compound  space group  theory  result
Zr6MoAu5  Cmmm  ML-DFT-r2SCAN  lightness in the CIE L*a*b* color space 77.1
Al₂KTe₅Y  P1  ML-r2SCAN+rVV10  density-of-states mass m_d* for holes 1.53 m₀
MgPdPtGa  I-4m2  ML-DFT-r2SCAN  elastic constant C12 123 GPa
YbEu3TaSn4As3  P-62m  ML-DFT-r2SCAN  Fermi-level density of states g(E_F) in the presence of SOC 0.94 per eV per atom